crystal; space group; method; hyperbolic bandwidth [eV]
orthorhombic TbPdAl; -; ML-DFT-r2SCAN; 0.000
rhombohedral Nb8Zn4Cu3Ag9; R-3m; ML-DFT-r2SCAN; 0.000
orthorhombic Ho3Pd4Si4; Immm; ML-DFT-r2SCAN; 0.000
rhombohedral Er2OC2; R-3m; ML-DFT-r2SCAN; 0.449
monoclinic Ca4Ti2GaAu5; P2_1/m; ML-DFT-r2SCAN; 0.000
Ag3Ge2; Ibam; ML-DFT-r2SCAN; 0.000
orthorhombic La2Y9Mg4P4Pt3; Pnma; ML-DFT-r2SCAN; 0.000
PdNi8; I4/mmm; ML-DFT-r2SCAN; 0.000
tetragonal Cr2Mn3Al; P4/mmm; ML-DFT-r2SCAN; 0.000
hexagonal Sr11Mg3Sn7Bi7Ir2; P-62m; ML-DFT-r2SCAN; 0.006
Rh2AuAl; Pmma; ML-DFT-r2SCAN; 0.000
orthorhombic Ca2CuGeN2; Pmmm; ML-DFT-r2SCAN; 1.174
tetragonal Ba2Nb2CuBi; I4/mmm; ML-r²SCAN+rVV10; 0.010
Mg4RuAg3; P4/mmm; ML-DFT-r2SCAN; 0.000
YTa3Cr8; P3m1; ML-DFT-r2SCAN; 0.000
tetragonal Sc6GaBi; P4/mmm; ML-DFT-r2SCAN; 0.000